# Estimates from a network trained on simulations for real and hypothetical materials (not calculations)

With ML-DFT (r2SCAN), we obtain for Y5Si5Mo4Pd6 [Pmm2] an interband ε2 (1.5 eV) of 25.
With ML-DFT (r2SCAN), we obtain for tetragonal CuHfSi [No. 129] an interband ε2 (1.5 eV) of 16.
With ML-DFT (r2SCAN), we obtain for tetragonal Ga2Ti10Mg [No. 137] an interband ε2 (1.5 eV) of 29.
Calculations on InPdB [P-3m1] with ML-DFT (r2SCAN) yield an interband ε2 (1.5 eV) of 21.
With ML-DFT (r2SCAN), we obtain for trigonal CuZr4HfTeC4 [No. 164] an interband ε2 (1.5 eV) of 20.
With ML-DFT (r2SCAN), we obtain for Hf3C [R-3m] an interband ε2 (1.5 eV) of 18.
Calculations on orthorhombic Pt5MoAlZr4 [No. 65] with ML-DFT (r2SCAN) yield an interband ε2 (1.5 eV) of 27.
With ML-DFT (r2SCAN), we obtain for tetragonal Zn3MoHf4 [No. 123] an interband ε2 (1.5 eV) of 22.
With ML-DFT (r2SCAN), we obtain for Hf2Mg2Zn [Immm] an interband ε2 (1.5 eV) of 25.
With ML-DFT (r2SCAN), we obtain for tetragonal InZnNiLa2 [No. 123] an interband ε2 (1.5 eV) of 22.
With ML-DFT (r2SCAN), we obtain for monoclinic AlFe5La2Si2 [No. 8] an interband ε2 (1.5 eV) of 25.
With ML-DFT (r2SCAN), we obtain for monoclinic SnZn2Mg2 [No. 15] an interband ε2 (1.5 eV) of 43.
Calculations on rhombohedral Ni6PBr2N [No. 160] with ML-DFT (r2SCAN) yield an interband ε2 (1.5 eV) of 15.
With ML-DFT (r2SCAN), we obtain for orthorhombic Pt4Ga3In5LaBa2 [No. 51] an interband ε2 (1.5 eV) of 23.
With ML-DFT (r2SCAN), we obtain for rhombohedral Pd8Mo6Pr [No. 148] an interband ε2 (1.5 eV) of 36.
Calculations on CaAu2Ni3 [P6/mmm] with ML-DFT (r2SCAN) yield an interband ε2 (1.5 eV) of 23.